Surrogate-model predictions

- I41/amd YSi2(101) on Im-3m Na(110): estimated r²SCAN+rVV10 interface separation energy 1.1 J m-2
- hafnium (10-10) [P6<sub>3</sub>/mmc]/chromium dioxide (110) [P4<sub>2</sub>/mnm] stack: estimated r²SCAN+rVV10 interface separation energy 5 J m-2
- potassium oxide (111) [Fm-3m]/thallium(III) fluoride (101) [Pnma] stack: estimated r²SCAN+rVV10 interface separation energy 1.8 J m-2
- P4/nmm AgLaOS(001) on Pnnm FeP2(101): estimated r²SCAN+rVV10 interface separation energy 1.6 J m-2
- Pm-3m Ti3InN(111) on P-4m2 AlInAs2(100) [zincblende (110)]: estimated r²SCAN+rVV10 (remark: this method failed a lab check: work of separation) interface separation energy 2.1 J m-2
- TaNi<sub>3</sub> (100) [Pmmn]/lithium telluride (110) [Fm-3m] stack: estimated r²SCAN+rVV10 (remark: this method failed a lab check: work of separation) interface separation energy 1.3 J m-2
- I4/mcm Ni2B(211) on Pm-3n Mo3Ga(110): estimated r²SCAN+rVV10 interface separation energy 4.7 J m-2
- P63/mmc Cd(10-10) on P-421c Pd4Se(110): estimated r²SCAN+rVV10 interface separation energy 3.1 J m-2
- nickel germanide (101) [Pnma]/Ni<sub>3</sub>Sn<sub>4</sub> (20-1) [C2/m] stack: estimated r²SCAN+rVV10 interface separation energy 2.4 J m-2
- platinum digermanide (110) [Pnnm]/TbHg (110) [Pm-3m] stack: estimated r²SCAN+rVV10 interface separation energy 2.1 J m-2
- P63/mmc Ta2GaC(0001) on Pm-3m MgPd(110): estimated r²SCAN+rVV10 interface separation energy 3.5 J m-2
- titanium aluminide (101)/lanthanum indate (010): estimated r²SCAN+rVV10 (remark: this method failed a lab check: a work of adhesion's change between two substrates) work of interfacial separation per unit area 3.3 J m-2
- Co(0001) on NbSi2(11−21) (C40 structure): estimated r²SCAN+rVV10 (remark: this method has passed no lab check, and failed one on pairs that react) work of interfacial separation per unit area 4.1 J m-2
- Mn<sub>5</sub>Ge<sub>3</sub> (10-10) [P6<sub>3</sub>/mcm]/AlInP<sub>2</sub> (112) [P-4m2] [zincblende (110)] stack: estimated r²SCAN+rVV10 (remark: this method failed a lab check: work of separation) interface separation energy 1.3 J m-2
- TbHg (110) [Pm-3m]/Cs<sub>2</sub>HgO<sub>2</sub> (110) [I4/mmm] stack: estimated r²SCAN+rVV10 (remark: this method failed a lab check: work of separation) interface separation energy 1.6 J m-2
- RbSmSe<sub>2</sub> (10-14) [R-3m]/cadmium fluoride (110) [Fm-3m] stack: estimated r²SCAN+rVV10 interface separation energy 1 J m-2